# Output of a DFT surrogate (not first-principles results)

ML-r²SCAN run on hexagonal yttrium platinum germanide YPtGe in P6_3mc, hexagonal finished: Poisson ratio (ν) = 0.324
ML-r²SCAN run on tetragonal BIrLaSb in P4/nmm, tetragonal finished: Poisson ratio (ν) = 0.282
ML-r²SCAN run on tetragonal Al2Au2Sn intermetallic in P4/mbm, tetragonal finished: Poisson ratio (ν) = 0.385
ML-r²SCAN run on AcC2 in C2/c finished: Poisson ratio (ν) = 0.317